Formula & Space group & Theory & γ$_{surf}$ [J/m²] \\
\hline
rhombohedral TlHg$_3$Cd$_3$SbAs$_3$S$_{12}$(0001) & No. 146 & ML-r²SCAN+rVV10 & 0.35 \\